Estimates, from a fitted model

ML-estimated fundamental band gap [electron volts]:
K4Y2MoN2O5, 2.4
NaAsSe4, 1.9
Cs2Cu3Si0.25Ge4.75O14, 3.0
Ge0.2Te0.05Pb0.95Se0.8, 0.52
Eu0.92Ba0.08HI, 2.3
lithium tetrachlorogallate, 6.0
Ag2CdGeSe4, 1.4
CaCl1.4Br0.6, 7.0
ordered Al0.5In0.5Sb, 1.1
InAs0.81Sb0.19, 0.22
Ba2Tm2Nb4S15, 1.4
FeMoMnH4NO8, 2.2
Cd0.95Ga0.05O, 2.7
In2Ag2SeO3, 1.3
MgZnTe2 (I-42d), 2.7
Hf1.7Zr0.3NiS4, 0.68
Ca3Ti2O5F4, 3.6
La4Pd(ScS5)2, 1.4
SrSmLiTe3, 2.0
Ca2TaRhO6, 2.2
LiGeB3O7, 6.2
Na3Mo7P5O35 (P-42_1m, No. 113), 2.9
KPPbO4, 4.5
KAu(BrO3)4 (P1, No. 1), 2.9